Approximate values from a learned model (not first-principles results).

When CuP₂Zr (space group P4/nmm) is calculated with ML-DFT-r2SCAN, the spectral width of the hyperbolic regime is 0.001 eV.
We ran ML-DFT-r2SCAN on Cu₃Ga₃Ge₈La₃Zn₂ (space group P-4m2) and found that its spectral width of the hyperbolic regime is 0.001 eV.
When Al₃Ge₂La₃Zn (space group P-62m) is calculated with ML-DFT-r2SCAN, the spectral width of the hyperbolic regime is 0.000 eV.
We ran ML-DFT-r2SCAN on AgIr₁₀Mg₂Pd₂Sr (space group Pm) and found that its spectral width of the hyperbolic regime is 0.000 eV.
We ran ML-DFT-r2SCAN on Au₂Mg₄Pd (space group R-3m) and found that its spectral width of the hyperbolic regime is 0.000 eV.
When Au₁₀LaPt₂ (space group Fmmm) is calculated with ML-DFT-r2SCAN, the spectral width of the hyperbolic regime is 0.000 eV.
We ran ML-DFT-r2SCAN on BaLa₃Ru (space group Pmmm) and found that its spectral width of the hyperbolic regime is 0.000 eV.
We ran ML-DFT-r2SCAN on Ag₉Sc₃Zn₂ (space group Immm) and found that its spectral width of the hyperbolic regime is 0.000 eV.
When As₄CaNdY₂ (space group P2/m) is calculated with ML-r²SCAN+rVV10, the spectral width of the hyperbolic regime is 0.000 eV.
When Ag₂In₂MgPd₂Zr (space group P-4m2) is calculated with ML-DFT-r2SCAN, the spectral width of the hyperbolic regime is 0.000 eV.
When Ba2Ag4Sb3Cl (space group P-4m2) is calculated with ML-r²SCAN+rVV10, the spectral width of the hyperbolic regime is 0.489 eV.
We ran ML-DFT-r2SCAN on NiPdZn₆ (space group P-6m2) and found that its spectral width of the hyperbolic regime is 0.000 eV.
We ran ML-DFT-r2SCAN on FeGeIn₂Rh₄ (space group P4/mmm) and found that its spectral width of the hyperbolic regime is 0.000 eV.
We ran ML-r²SCAN+rVV10 on GeLa₅S₄Se₂V (space group I4/m) and found that its spectral width of the hyperbolic regime is 0.000 eV.
We ran ML-DFT-r2SCAN on Zr4AsTe3 (space group I4/mmm) and found that its spectral width of the hyperbolic regime is 0.000 eV.
When GaLa₂Mg (space group Cmcm) is calculated with ML-DFT-r2SCAN, the spectral width of the hyperbolic regime is 0.000 eV.
We ran ML-DFT-r2SCAN on Ga₂RhSc₃ (space group P4/mmm) and found that its spectral width of the hyperbolic regime is 0.000 eV.
When Ge₄HLa₂Ru (space group P-6m2) is calculated with ML-DFT-r2SCAN, the spectral width of the hyperbolic regime is 0.000 eV.
When Al₉Cu₆Fe₂La₃Rh₈ (space group Cm) is calculated with ML-DFT-r2SCAN, the spectral width of the hyperbolic regime is 0.000 eV.
We ran ML-DFT-r2SCAN on C₂Nb₄SSn (space group P-6m2) and found that its spectral width of the hyperbolic regime is 0.000 eV.
We ran ML-DFT-r2SCAN on In5Ge3 (space group I4/mcm) and found that its spectral width of the hyperbolic regime is 0.000 eV.
We ran ML-DFT-r2SCAN on PdTi₂Zn (space group P4/mmm) and found that its spectral width of the hyperbolic regime is 0.000 eV.
We ran ML-DFT-r2SCAN on C₂GeHf₃ (space group P6₃/mmc) and found that its spectral width of the hyperbolic regime is 0.000 eV.
When CuPd₂RhTi₄ (space group P1) is calculated with ML-DFT-r2SCAN, the spectral width of the hyperbolic regime is 0.000 eV.